CuGePSe [R3m], (0001) surface; ML-r2SCAN; energy of adsorption of H$_{2}$O (r²SCAN meta-GGA): -0.5 eV
(110)-oriented Sr$_{2}$Al$_{7}$Ni$_{7}$B$_{6}$Rh$_{16}$ surface [I4mm]; ML-r2SCAN; surface energy per unit area: 2.0 J/m²
CeCuTe2 [I-42d, #122], paired Ce-on-Cu and Cu-on-Ce antisites, charge: 0; ML-r2SCAN; defect formation energy E$_{form}$ of a closely spaced antisite pair: 3.1 eV
InGe$_{3}$N$_{5}$ [P2$_{1}$]; ML-r2SCAN; hole effective mass m$_{h}$*: 2.3 m₀